Machine-learning estimates, not calculations

hexagonal LaCu$_{2}$(0001) on a cubic BP(111)A substrate by ML-estimated r2SCAN+rVV10 (remark: this method failed a lab check: work of separation) -> work per unit area to separate the interface into two free surfaces 2.3 J/m2
Pb(001)–TiC(110) interface by ML-estimated r2SCAN+rVV10 (remark: this method has passed no lab check, and failed one on pairs that react) -> reversible work per unit area to separate the interface into two free surfaces 1.9 J/m2
tetragonal CoPt(101) on a hexagonal NbAu$_{2}$(11$\bar{2}$0) substrate by ML-estimated r2SCAN+rVV10 -> work per unit area to separate the interface into two free surfaces 3.8 J/m2
orthorhombic SrRuO$_{3}$(010) on an orthorhombic Rb$_{2}$Se$_{3}$(010) substrate by ML-estimated r2SCAN+rVV10 (remark: this method failed a lab check: work of separation) -> work per unit area to separate the interface into two free surfaces 1.1 J/m2
Pnnm Ti2Se(010) on Pm-3m TmMg(110) by ML-estimated r2SCAN+rVV10 -> work per unit area to separate the interface into two free surfaces 2.5 J/m2
cubic SrTe(100) on a ferroelectric orthorhombic ZrO$_{2}$(100) substrate by ML-estimated r2SCAN+rVV10 -> work per unit area to separate the interface into two free surfaces 0.6 J/m2
hexagonal MoC(10$\bar{1}$0) on a cubic ZnSe(110) substrate by ML-estimated r2SCAN+rVV10 (remark: this method failed a lab check: work of separation) -> work per unit area to separate the interface into two free surfaces 1 J/m2
tetragonal Hf$_{2}$Si(101) on a cubic ZrMo$_{2}$(100) substrate by ML-estimated r2SCAN+rVV10 -> work per unit area to separate the interface into two free surfaces 4.2 J/m2
I41md TaAs(001) on Fm-3m Co2FeAl(100) by ML-estimated r2SCAN+rVV10 -> work per unit area to separate the interface into two free surfaces 2.8 J/m2
tetragonal Ti$_{5}$Se$_{4}$(110) on a rhombohedral Bi$_{3}$Se$_{4}$(0001) substrate by ML-estimated r2SCAN+rVV10 -> work per unit area to separate the interface into two free surfaces 0.7 J/m2
cubic YSe(100) on a fcc Al(100) substrate by ML-estimated r2SCAN+rVV10 -> work per unit area to separate the interface into two free surfaces 1.7 J/m2
Hf(0001) on TiSi2(001) (C54 structure) by ML-estimated r2SCAN+rVV10 (remark: this method has passed no lab check, and failed one on pairs that react) -> reversible work per unit area to separate the interface into two free surfaces 3.9 J/m2